Surrogate-model predictions

When Cd on Hf's site next to Si on Hf's site in ferroelectric orthorhombic HfO2 is calculated with ML-predicted HSE06 (remark: shallow levels aren't counted), the E(+1/0) − E_VBM is 0.74 eV.
When the Sr_Zr-W_Hf pair in HfZrO4 (Pc) (an ordered alloy) is calculated with ML-HSE06 (remark: shallow levels aren't counted), the transition level below conduction band (+2/0) is 4.67 eV.
When a vacant N site directly beside the V_N defect in wurtzite GaN is calculated with ML-estimated HSE06, the fixed-charge binding energy for v_N(+1) + v_N(+1) → v_N–v_N(+2) is -0.23 eV.
We ran estimated HSE06 on the 1NN complex of Na on the Sr sublattice with As on the Sr sublattice in tetragonal SrTiO3 (I4/mcm) and found that its binding energy when E_F lies at the host's own trapped hole's level is 0.16 eV.
We ran ML-r2SCAN on Al_i carrying total charge -1 in α-quartz SiO2 and found that its migration barrier is 1.47 eV.
We ran surrogate r2SCAN on the As interstitial [+1] in ZnSe (F-43m) (zinc-blende) and found that its migration enthalpy is 0.5 eV.
We ran ML-estimated HSE06 on the first-neighbour pair formed by one Ag atom in place of a host La atom and an extra K atom between lattice sites in hexagonal La2O3 (P-3m1) and found that its association energy for Ag_La(-2) + K_i(+1) → Ag_La–K_i(-1) is 0.93 eV.
When the O_F substitutional defect and the Re-on-Ca substitution side by side in fluorite CaF2 is calculated with ML-HSE06 (remark: shallow levels aren't counted), the position of the +4/+3 level above the VBM is 0.78 eV.
We ran estimated HSE06 on the C_N-N_i complex in wurtzite AlN and found that its energy released by the reaction C_N(+1) + N_i(+3) → C_N–N_i(+4) is 3.15 eV.
When Cu on Mo's site next to interstitial N in 2H-MoS2 is calculated with ML-predicted HSE06 (remark: shallow levels aren't counted), the energy of the -1/-2 transition above the valence band top is 0.9 eV.
We ran surrogate HSE06 on Bi replacing a Ge atom next to interstitial K in diamond-cubic Ge (Fd-3m) and found that its pair binding energy for a Fermi level at the valence band's top is -0.24 eV.
We ran ML-HSE06 on a complex of the Nb_Zn substitutional defect and the Sr-on-Zn substitution at nearest-neighbour separation in wurtzite ZnO and found that its binding energy (Fermi level at the valence band's top) is 0.11 eV.
We ran estimated HSE06 on Ti in place of one Zn atom beside a Ti atom occupying a Zn site in zinc-blende ZnS (F-43m) and found that its binding energy associated with Ti_Zn(0) + Ti_Zn(+1) → Ti_Zn–Ti_Zn(+1) is 0.34 eV.
When the Hf interstitial carrying total charge +4 in CdTe (F-43m) (zinc-blende) is calculated with ML-HSE06, the long-range migration barrier is 1.64 eV.
We ran estimated HSE06 on P on C's site next to interstitial Cr in diamond and found that its pair binding energy at total charge 0 is 2.49 eV.
When the 0 state of Ar on interstitial sites in tetragonal ZrO2 is calculated with ML-predicted r2SCAN, the hopping barrier for long-range diffusion is 1.17 eV.
When an empty N lattice site in the first coordination shell of an empty N lattice site in β-Si3N4 is calculated with ML-estimated HSE06 (remark: shallow levels aren't counted), the (+4/+2) level measured from the valence band maximum is 0.15 eV.
When a complex of Zn substituting for Ge and an extra, interstitial Cu atom in tetragonal GeO2 is calculated with ML-predicted HSE06, the charge-conserving binding energy for Zn_Ge(-2) + Cu_i(+1) → Zn_Ge–Cu_i(-1) is 1.41 eV.
We ran surrogate HSE06 on N on P's site next to a vacancy of In in zinc-blende InP (F-43m) and found that its binding energy (attraction positive) for N_P(0) + v_In(-1) → N_P–v_In(-1) is 0.39 eV.
We ran ML-estimated r2SCAN on Cd_Si–V_Si pair in the +1 charge state in 3C-SiC and found that its kinetic barrier to long-range diffusion is 5.19 eV.
We ran ML-HSE06 on the first-neighbour pair formed by the Cd_In substitutional defect and N at an interstitial site in bixbyite In2O3 (Ia-3) (remark: shallow levels aren't counted) and found that its transition level for 0/-1 relative to the VBM is 2.59 eV.
We ran surrogate HSE06 on a Zn_Si substitution next to a N interstitial in silicon and found that its equilibrium binding energy at the valence band's top is 1.5 eV.
When Ge replacing an Al atom next to a F interstitial in α-Al2O3 is calculated with ML-predicted HSE06, the neutral-state association energy is 4.66 eV.
We ran ML-predicted HSE06 on a complex of substitutional As on the Si sublattice and Cd substituting for Si in hafnon, HfSiO4 (remark: shallow levels aren't counted) and found that its ε(0/-1) − E_V is 1.5 eV.